Neural-network predictions for possibly hypothetical materials (not simulated directly):

With ML-HSE06, we obtain for CsGaF3 (cesium gallium fluoride) in P-1, no. 2 a predicted band gap of 5.5 eV.

With ML-r2SCAN with HSE06 band edges, we obtain for V_Y in K2YInO4 (potassium yttrium indium oxide) in P-3m1, no. 164 (in the growth that favours it most) (remark: further charges may be stable) a formation energy with Fermi level in mid gap of 3.3 eV.

With ML-r2SCAN+rVV10, we obtain for a (101) slab of Sn5Sb4 (tin antimonide) in I-4m2, no. 119 a surface energy of 0.6 J/m².

Calculations on non-crystalline SiO2-Al2O3-Y2O3 (molar ratio 63:19.9:17.1) with an ML model of a learned potential yield a density of 3.2 g/cm³.

Calculations on Ni(111)/CrB-type TaB(111) with ML-r2SCAN+rVV10 (remark: this method failed a lab check) yield a work of separation of 4.8 J/m².

With ML-r2SCAN on a learned potential's paths, we obtain for Ti vacancy migration in Ti in P6/mmm, no. 191 (path: the easiest) a migration barrier of 0.5 eV.

With ML-r2SCAN, we obtain for a (100) slab of Sr2Co2ScN3 (strontium cobalt scandium nitride) in P2/m, no. 10 a surface energy of 1.0 J/m².

With ML-RPBE, we obtain for Ir3Cd2Cr6V24Ba (100) in C2/m, no. 12 an adsorption energy of N by RPBE of -1.5 eV.

With ML-r2SCAN+rVV10 with HSE06 band edges, we obtain for Cl on Au's site in CsAuCl2 in R-3m (in the growth that favours it most) (remark: further charges may be stable) a formation energy with Fermi level in mid gap of 1.1 eV.

Calculations on a neutral Ca vacancy in Ca6Zn in R-3m (Ca-rich) with ML-r2SCAN yield a formation energy of 1.0 eV.

With ML-r2SCAN, we obtain for GaTl4ScSi2Te8 in P-31c, no. 163 an electronic permittivity by r2SCAN of 10.

With ML-HSE06 + SOC, we obtain for the Cd0.5Zn0.5Se/AlSb0.875P0.125 heterojunction on InAs(001) (remark: this method failed a lab check) an electron barrier from the first layer into the second of 0.9 eV.